Properties predicted by machine learning (not calculations)

We ran ML-r2SCAN meta-GGA on tetragonal uranium osmium carbide (U2OsC2) in I4/mmm, no. 139 and found that its longitudinal sound speed is 4.23 km/s. We ran ML-r2SCAN meta-GGA on KPtGa2 in P21/c and found that its longitudinal sound speed is 3.24 km/s. When triclinic C15H14Cl2CuN6O2 in P-1, no. 2 is calculated with ML-r2SCAN+rVV10, the longitudinal sound speed is 3.71 km/s. When orthorhombic BiNaSeSrTe2 in Cmcm, no. 63 is calculated with ML-r2SCAN+rVV10, the longitudinal sound speed is 3.33 km/s. We ran ML-r2SCAN meta-GGA on MgAuAl9 in P63/mmc and found that its longitudinal sound speed is 5.26 km/s. When Ti2Nb3Co4CuGe5 in R3m is calculated with ML-r2SCAN meta-GGA, the longitudinal sound speed is 6.32 km/s. We ran ML-r2SCAN+U on monoclinic yttrium tantalum molybdenum oxide (Y2TaMoO6) in P21/m, no. 11 and found that its longitudinal sound speed is 6.20 km/s. We ran ML-r2SCAN meta-GGA on SrMn2GaAg4O7 in P3m1 and found that its longitudinal sound speed is 4.97 km/s. We ran ML-r2SCAN+rVV10 on monoclinic Ag2CdGeS4 in Pc, no. 7 and found that its longitudinal sound speed is 4.06 km/s. When La2RhAuGe4 in Amm2 is calculated with ML-r2SCAN meta-GGA, the longitudinal sound speed is 4.26 km/s. When Ag3GeF7 in Cm is calculated with ML-r2SCAN meta-GGA, the longitudinal sound speed is 3.09 km/s. We ran ML-r2SCAN meta-GGA on monoclinic calcium chromium cobalt phosphide (Ca5CrCo3P13) in Cm, no. 8 and found that its longitudinal sound speed is 6.54 km/s.